Calculated results with some random noise added

| crystal | symmetry | system | theory | remark | result |
|---|---|---|---|---|---|
| HfO2 | Pca21 | nearest-neighbor pair of titanium replacing a hafnium atom and a silicon atom occupying a hafnium site | approximate HSE06 | - | binding energy (positive if they attract) (between neutral defects) 1 eV |
| wurtzite GaN | P63mc | Si on Ga's site next to a vacancy of N | approximate HSE06 | - | pair binding energy (Si_Ga(+1) + v_N(0) → Si_Ga–v_N(+1)) -0.38 eV |
| monoclinic ZrO2 | - | nearest-neighbor pair of magnesium on the zirconium site and calcium at a zirconium site | approximate HSE06 | - | binding energy (positive if they attract) (Fermi level at mid-gap) -0.71 eV |
| Hf0.5Zr0.5O2 in hafnia's polar orthorhombic form, with Hf and Zr in alternate (001) planes | - | one Ta atom in place of a host Hf atom with Al on the Zr sublattice as its nearest neighbour | approximate HSE06 | - | energy of the +1/0 transition above the valence band top 1.12 eV |
| β-Ga2O3 | - | Al on Ga's site next to In on Ga's site | approximate HSE06 | - | neutral-state association energy 0.04 eV |
| α-quartz SiO2 | - | one Zr atom in place of a host Si atom paired with one C atom in place of a host Si atom at nearest-neighbour distance | approximate HSE06 | - | +1/0 charge-state transition energy above the VBM 0.89 eV |
| 4H-SiC | - | Ti_Si-V_Si complex | approximate HSE06 | Ti_Si–v_Si can rearrange into a lower defect | thermodynamic charge transition level (-2/-3) from the valence band 2.35 eV |
| zinc-blende InP | F-43m | Cd on In's site next to a vacancy of In | approximate HSE06 | Cd_In–v_In can rearrange into a lower defect; v_In can rearrange into a lower defect | energy lowering upon pairing, Cd_In(-1) + v_In(-2) → Cd_In–v_In(-3) -0.86 eV |
| silicon | - | one Zn atom in place of a host Si atom with Bi occupying one Si site as its nearest neighbour | approximate HSE06 | - | ε(0/-1) above the valence band maximum 0.42 eV |
| alpha-Al2O3 | R-3c | Ga_Al substitutional defect adjacent to an extra H atom between lattice sites | approximate HSE06 | - | ε(+1/-1) − E_V 5.44 eV |
| beta-Si3N4 | P63/m | Al occupying one Si site immediately neighbouring Ge at a site normally held by Si | approximate HSE06 | - | binding energy (positive if they attract) (Al_Si(-1) + Ge_Si(0) → Al_Si–Ge_Si(-1)) -0.24 eV |
| bulk 2H-WSe2 | - | La interstitial, q = +3 | approximate r2SCAN | r2SCAN's barrier changed by -0.38 eV from the smaller supercell to the larger, so it may not be converged in the cell's size | energy barrier for diffusion (excluding formation) (within the (0 0 1) plane) 1.42 eV |
| bixbyite In2O3 | - | Al on In's site next to Zn on In's site | approximate HSE06 | - | binding energy with the Fermi level at the conduction band's bottom 0.05 eV |
| h-BN | P63/mmc | complex of Al at a B site and Al on the B site | approximate HSE06 | Al_B–Al_B(-1) has rearranged away from the named sites | fixed-charge binding energy for Al_B(-1) + Al_B(0) → Al_B–Al_B(-1) 1.46 eV |
| wurtzite AlN | - | P in interstitial configuration with charge -1 | approximate r2SCAN | - | migration barrier (in all three dimensions) 1.56 eV |
| germanium | - | mobile interstitial Ar, q = 0 | approximate HSE06 | - | migration barrier (in all three dimensions) 1 eV |
| zinc-blende GaAs | - | complex of a single S atom replacing As and S at a site normally held by As at nearest-neighbour separation | approximate HSE06 | the host may rearrange around S_As–S_As(0) | binding energy, neutral complex from neutral partners 0.05 eV |
| zinc-blende SiGe | F-43m | tin at a germanium site beside a tin atom occupying a germanium site, an ordered alloy | approximate HSE06 | Sn_Ge–Sn_Ge(0) can rearrange into a lower defect; Sn_Ge(0) can rearrange into a lower defect | binding energy in the neutral charge state -0.15 eV |
| diamond | - | B on C's site next to interstitial C | approximate HSE06 | - | transition level above valence band (0/-1) 2.47 eV |
| InGaZnO4 | P2/m | Li_Zn substitutional defect adjacent to Ga substituting for Zn, an ordered alloy | approximate HSE06 | - | binding energy with pair and constituents neutral 2.81 eV |